According to ML-DFT-r2SCAN, a-SiTiScON (25.4 at.% Si, 5.4 at.% Ti, 5 at.% Sc, 54.6 at.% O and 9.6 at.% N) (remark: a learned potential made the glass) has an energy of formation per atom of -2.7 eV per atom.
At the ML-r2SCAN+D3 level, a-Se-As-Sb (41 at.% As and 13 at.% Sb, balance Se) (remark: a learned potential made the glass) shows an energy of formation per atom of 0.0 eV per atom.
At the ML-DFT-r2SCAN level, a-SiAlTaON (25 at.% Si, 8.6 at.% Al, 2.1 at.% Ta, 56.6 at.% O and 7.7 at.% N) (remark: a learned potential made the glass) shows an energy of formation per atom of -2.7 eV per atom.
According to ML-r2SCAN+D3, amorphous Sb22Se65S13 (remark: a learned potential made the glass) has an energy of formation per atom of 0.0 eV per atom.
According to ML-DFT-r2SCAN, amorphous silicon aluminum lanthanum oxide (Si$_{0.6}$Al$_{0.29}$La$_{0.11}$O$_{1.8}$) (remark: a learned potential made the glass) has an energy of formation per atom of -3.1 eV per atom.
At the ML-r2SCAN+D3 level, a-S-Si-Sb-Se (32 at.% Si, 11 at.% Sb and 10 at.% Se, balance S) (remark: a learned potential made the glass) shows an energy of formation per atom of -0.4 eV per atom.
According to ML-r2SCAN+D3, a-S-Sb-Si (41 at.% Sb and 7 at.% Si, balance S) (remark: a learned potential made the glass) has an energy of formation per atom of -0.3 eV per atom.
At the ML-DFT-r2SCAN level, a-SiLaTiON (21.9 at.% Si, 10.6 at.% La, 4 at.% Ti, 55.3 at.% O and 8.3 at.% N) (remark: a learned potential made the glass) shows an energy of formation per atom of -2.9 eV per atom.